Values estimated by a neural network for known or invented materials (not calculations):

ML-HSE06 with spin–orbit coupling gives the In0.4375Al0.375Ga0.1875P/GaAs heterojunction, strained to InP (001) (remark: this method failed a lab check) a hole barrier from the first layer into the second of -0.6 eV.
ML-HSE06 with spin–orbit coupling gives the In0.75Ga0.25As/In0.125Al0.875Sb heterojunction, strained to In0.5Al0.5As (001) (remark: this method failed a lab check) a hole barrier from the first layer into the second of -0.5 eV.
ML-HSE06 with spin–orbit coupling predicts that the In0.125Al0.8125Ga0.0625N/Al0.625Ga0.375N heterojunction, strained to GaN (0001) (remark: this method failed a lab check) has a hole barrier from the first layer into the second of -0.1 eV.
ML-HSE06 with spin–orbit coupling gives In0.5625Al0.4375As0.9375Sb0.0625/In0.75Al0.25As on InP(001) (remark: this method failed a lab check) a hole barrier from the first layer into the second of 0.0 eV.